Q: What does an ML model of a learned potential give for amorphous Si92Ti5Ta3 oxynitride with 6% N?
A: The mass density is 2.43 g/cc.

Q: What does an ML model of a learned potential give for a-Te-Sb (42 at.% Sb, balance Te)?
A: The mass density is 6.03 g/cc.

Q: What does an ML model of a learned potential give for amorphous Ni78Al15Sc7 oxide?
A: The mass density is 3.84 g/cc.

Q: What does an ML model of a learned potential give for amorphous yttrium strontium silicon oxide (Sr/(Y+Sr+Si) = 0.33, Si/(Y+Sr+Si) = 0.08)?
A: The mass density is 4.56 g/cc.

Task: estimate the ML model of a learned potential result for a-Se-Te-Sb-Si (30 at.% Te, 12 at.% Sb and 4 at.% Si, balance Se).
Answer: mass density 4.93 g/cc

Task: estimate the ML model of a learned potential result for amorphous yttrium tantalum silicon lanthanum oxide (Ta/(Y+Ta+Si+La) = 0.29, Si/(Y+Ta+Si+La) = 0.12, La/(Y+Ta+Si+La) = 0.07).
Answer: mass density 5.85 g/cc

Q: What does an ML model of a learned potential give for amorphous germanium magnesium oxide (Ge₀.₉Mg₀.₁O₁.₉)?
A: The mass density is 3.22 g/cc.

Task: estimate the ML model of a learned potential result for a-TiSiTaON (22.3 at.% Ti, 7.6 at.% Si, 4.5 at.% Ta, 55.2 at.% O and 10.5 at.% N).
Answer: mass density 4.42 g/cc